Compound; Method; Remark; Result
In0.375Al0.625As/GaAs0.875P0.125 on InP(110); ML-HSE06 + SOC; this method failed a lab check; VBO (In0.375Al0.625As relative to GaAs0.875P0.125) -0.4 eV
AlPSb (Sb fraction 0.8125)/GaSb grown on InAs(001); ML-HSE06 + SOC; this method failed a lab check; VBO (AlP0.1875Sb0.8125 relative to GaSb) -0.6 eV
SiGe (Ge fraction 0.8125)/InGaP (In fraction 0.4375) grown on Ge(001); ML-HSE06 + SOC; this method failed a lab check; VBO (Si0.1875Ge0.8125 relative to In0.4375Ga0.5625P) 0.8 eV
GaAs/Al0.5625Ga0.4375P on GaAs0.875Sb0.125(110); ML-HSE06 + SOC; this method failed a lab check; VBO (GaAs relative to Al0.5625Ga0.4375P) 0.6 eV
GaAs0.875Sb0.125/Ge on Zn0.625Cd0.375Se(001); ML-HSE06 + SOC; this method failed a lab check; VBO (GaAs0.875Sb0.125 relative to Ge) -0.4 eV
AlGaN (Al fraction 0.1875)/In0.1875Al0.5Ga0.3125N grown on ZnO(0001); ML-HSE06 + SOC; this method failed a lab check; VBO (Al0.1875Ga0.8125N relative to In0.1875Al0.5Ga0.3125N) 0.1 eV
InGaAs (In fraction 0.4375)/In0.9375Ga0.0625As0.3125P0.6875 grown on InP(001); ML-HSE06 + SOC; this method failed a lab check; VBO (In0.4375Ga0.5625As relative to In0.9375Ga0.0625As0.3125P0.6875) 0.3 eV
Zn0.0625Cd0.0625Mg0.875S/GaAs0.625P0.375 on In0.1875Al0.8125As(001); ML-HSE06 + SOC; this method failed a lab check; VBO (Zn0.0625Cd0.0625Mg0.875S relative to GaAs0.625P0.375) -2.2 eV
SiGe (Ge fraction 0.78125)/SiGe (Ge fraction 0.375) grown on Si(110); ML-HSE06 + SOC; this method failed a lab check; VBO (Si0.21875Ge0.78125 relative to Si0.625Ge0.375) 0.4 eV
InGaAs (In fraction 0.8125)/In0.3125Al0.25Ga0.4375As grown on InAs(001); ML-HSE06 + SOC; this method failed a lab check; VBO (In0.8125Ga0.1875As relative to In0.3125Al0.25Ga0.4375As) -0.1 eV
GaAsSb (Sb fraction 0.9375)/MgS0.3125Se0.4375Te0.25 grown on InP(001); ML-HSE06 + SOC; this method failed a lab check; VBO (GaAs0.0625Sb0.9375 relative to MgS0.3125Se0.4375Te0.25) 2.0 eV
In0.6875Ga0.3125As0.25P0.75/InAlP (In fraction 0.625) grown on In0.125Ga0.875As(001); ML-HSE06 + SOC; this method failed a lab check; VBO (In0.6875Ga0.3125As0.25P0.75 relative to In0.625Al0.375P) 0.4 eV
InGaAs (In fraction 0.625)/Al0.6875Ga0.3125As0.25P0.75 grown on GaP(001); ML-HSE06 + SOC; this method failed a lab check; VBO (In0.625Ga0.375As relative to Al0.6875Ga0.3125As0.25P0.75) 1.1 eV
Cd0.9375Mg0.0625S0.5Te0.5/GeSn (Sn fraction 0.125) grown on GaAs(001); ML-HSE06 + SOC; this method failed a lab check; VBO (Cd0.9375Mg0.0625S0.5Te0.5 relative to Ge0.875Sn0.125) -1.0 eV
In0.5625Al0.4375As0.875Sb0.125/GaAs grown on In0.75Al0.25As0.1875P0.8125(001); ML-HSE06 + SOC; this method failed a lab check; VBO (In0.5625Al0.4375As0.875Sb0.125 relative to GaAs) -0.1 eV
SiGe (Ge fraction 0.96875)/SiGe (Ge fraction 0.8125) grown on Si(001); ML-HSE06 + SOC; this method failed a lab check; VBO (Si0.03125Ge0.96875 relative to Si0.1875Ge0.8125) 0.2 eV
In0.4375Ga0.5625As0.375Sb0.625/AlAs0.3125Sb0.6875 on AlP0.75Sb0.25(001); ML-HSE06 + SOC; this method failed a lab check; VBO (In0.4375Ga0.5625As0.375Sb0.625 relative to AlAs0.3125Sb0.6875) 0.5 eV
AlAs/In0.5Al0.4375Ga0.0625P grown on GaAs(001); ML-HSE06 + SOC; this method failed a lab check; VBO (AlAs relative to In0.5Al0.4375Ga0.0625P) 0.2 eV
AlGaAs (Al fraction 0.125)/AlAs grown on AlAs0.6875Sb0.3125(001); ML-HSE06 + SOC; this method failed a lab check; VBO (Al0.125Ga0.875As relative to AlAs) 0.5 eV
AlP/GaAs0.75Sb0.25 on Al0.6875Ga0.3125P(110); ML-HSE06 + SOC; this method failed a lab check; VBO (AlP relative to GaAs0.75Sb0.25) -1.8 eV
In0.5Ga0.5P/InP on GaAs(001); ML-HSE06 + SOC; this method failed a lab check; VBO (In0.5Ga0.5P relative to InP) -0.2 eV
Zn0.4375Mg0.5625Se0.3125Te0.6875/ZnCdSe (Zn fraction 0.3125) grown on Zn0.125Cd0.875Se(001); ML-HSE06 + SOC; this method failed a lab check; VBO (Zn0.4375Mg0.5625Se0.3125Te0.6875 relative to Zn0.3125Cd0.6875Se) 0.3 eV
InPSb (Sb fraction 0.1875)/AlSb grown on InP(001); ML-HSE06 + SOC; this method failed a lab check; VBO (InP0.8125Sb0.1875 relative to AlSb) -0.4 eV
In0.4375Ga0.5625As0.5625P0.4375/In0.625Al0.25Ga0.125As0.8125P0.1875 grown on In0.25Al0.75As(001); ML-HSE06 + SOC; this method failed a lab check; VBO (In0.4375Ga0.5625As0.5625P0.4375 relative to In0.625Al0.25Ga0.125As0.8125P0.1875) -0.1 eV